These calculated values have been blurred a little, so none is exact.

The electron barrier obtained with approximate r2SCAN with hybrid band edges for the interface between Ti<sub>0.9</sub>P<sub>0.1</sub>O<sub>2.05</sub> and GaN (remark: a learned potential made the glass; this method failed a lab check: barrier for electrons) is 0.7 eV.
Within the approximate r2SCAN with hybrid band edges approximation, the electron barrier for the interface between Al<sub>2</sub>Mg<sub>2</sub>O<sub>5</sub> and ML MoSe<sub>2</sub> (remark: a learned potential made the glass; this method failed its lab check) takes the value 2.3 eV.
Applied to cubic LaMg(111) on a tetragonal Zr<sub>3</sub>GeO<sub>8</sub>(101) substrate (remark: this method failed a lab check: a barrier's change between two metals on one substrate), approximate r2SCAN+rVV10 with HSE06 band edges gives the electron barrier as 0.50 eV.
Approximate r2SCAN with hybrid band edges puts the electron barrier for the interface between Y<sub>0.7</sub>Ga<sub>0.3</sub>O<sub>0.91</sub>N<sub>0.39</sub> and 4H-SiC (remark: a learned potential made the glass; this method failed a lab check: barrier for electrons) at about -0.54 eV.
[approximate r2SCAN with HSE06 band edges] The electron barrier for the CoSi<sub>2</sub>/Si(110) interface, with Pt segregated at the interface (remark: this method failed its lab check) is about 0.23 eV.
For the electron barrier for ML WS<sub>2</sub>/MoSi<sub>2</sub>(110) (remark: this method failed a lab check: a barrier's change between two contacts, against spectra), the approximate r2SCAN+rVV10 with HSE06 band edges value is about -0.03 eV.
Estimated electron barrier for the Tm/AlP(110) interface (remark: this method failed a lab check: a barrier's change between two contacts on one III–V crystal; this method failed a lab check: a barrier's change between two nitrides or other such compounds on Si or Ge; 4f levels left out) (approximate r2SCAN with HSE06 band edges): 0.98 eV.
If approximate r2SCAN with HSE06 band edges is used for the Hf<sub>3</sub>Rh<sub>5</sub>/c-BN(110) interface (remark: this method failed its lab check), the resulting electron barrier is about 2.31 eV.
Approximate r2SCAN with HSE06 band edges puts the electron barrier for the Ta<sub>2</sub>AlC/AlGaAs<sub>2</sub>(110) interface (remark: this method failed its lab check) at about 0.57 eV.
If approximate r2SCAN with hybrid band edges is used for the interface between Ti<sub>0.6</sub>Ge<sub>0.4</sub>O<sub>2</sub> and GaN (remark: a learned potential made the glass; this method failed a lab check: barrier for electrons), the resulting electron barrier is 1.55 eV.
The approximate r2SCAN with HSE06 band edges electron barrier for the ScNiSi/ZnO(0001) interface (remark: this method failed its lab check) is 0.01 eV.
Density functional theory with approximate r2SCAN with HSE06 band edges puts the electron barrier for the ScNi/3C-SiC(110) interface (remark: this method failed its lab check) at 0.28 eV.
This section concerns the LaGe/Ge(001) interface, whose electron barrier in approximate r2SCAN with HSE06 band edges is 0.76 eV.
For the CaGe/ZnO(000-1) interface (remark: this method failed its lab check), approximate r2SCAN with HSE06 band edges gives the electron barrier as 0.1 eV.
Q: What is the approximate r2SCAN+rVV10 with HSE06 band edges electron barrier for the Zn(0001)/KCl(001) (rock salt type) interface? A: about 2.5 eV.
